These calculated values have been blurred a little, so none is exact

| Formula | Symmetry | Case | Theory | Remark | Result |
|---|---|---|---|---|---|
| monoclinic HfO2 | P21/c | S atom occupying an O site beside C replacing an O atom | approximate HSE06 | C_O–S_O(+4) may not be converged; a level of C_O–S_O may be missing | binding energy (positive if they attract) (C_O(+4) + S_O(0) → C_O–S_O(+4)) 1.32 eV |
| α-quartz SiO2 | - | Mg substituting for Si and P occupying one Si site on neighbouring sites | approximate HSE06 | the host may rearrange around Mg_Si–P_Si(+1); the host may rearrange around Mg_Si(0) | fixed-charge binding energy (q = +1) 1.16 eV |
| Si-I | - | single As atom replacing Si adjacent to Ga substituting for Si | approximate HSE06 | - | binding energy for all-neutral constituents 1.99 eV |
| monoclinic ZrO2 | P21/c | Sc occupying one Zr site immediately neighbouring Ga substituting for Zr | approximate HSE06 | the host may rearrange around Ga_Zr–Sc_Zr(0) | energy released by the reaction Ga_Zr(0) + Sc_Zr(0) → Ga_Zr–Sc_Zr(0) 1.92 eV |